# ML estimates (not first-principles results)

We ran ML-r2SCAN with HSE06's shift on amorphous 68Al2O3–32Sc2O3 (mol%) (remark: a learned potential made the glass; this method failed a lab check) and found that its estimated optical band gap (Tauc) is 5.84 eV. We ran ML-DFT-r2SCAN on Mg2Pd6Ag (space group P42/mnm) and found that its incompressibility is 138 GPa. We ran ML-r2SCAN+rVV10 on NpBe2Ni2S8 (space group Pm) and found that its formation energy is -0.85 eV per atom. We ran ML-r2SCAN with HSE06's shift on a-In35P18S22Te25 (remark: a learned potential made the glass; this method failed a lab check) and found that its estimated optical band gap (Tauc) is 0.91 eV.